* RuS₂ in Pa-3, No. 205, N on the S site (N_{S}), at the chemical potential limit most favorable to the defect: ML-r2SCAN with HSE06 band edges (remark: further charges may be stable) formation energy E_f of the defect with charge +2 for a Fermi level at the top of the valence band 2.34 eV
* NdOBr in P4/nmm, No. 129, Nd-site vacancy (V_{Nd}), at the chemical potential limit most favorable to the defect: ML-r2SCAN with HSE06 band edges (remark: further charges may be stable) formation energy E_f of the defect with charge +2 for a Fermi level at the top of the valence band 3.12 eV